Properties predicted by machine learning for materials that may not exist (not calculations).

* Ba8PdNiAu2 (space group #10): ML-r2SCAN meta-GGA bandgap calculated with spin–orbit coupling (SOC) 0.00 eV
* Fe2VAl8 (space group #1): ML-r2SCAN meta-GGA real part of the dielectric function at 633 nm 11.2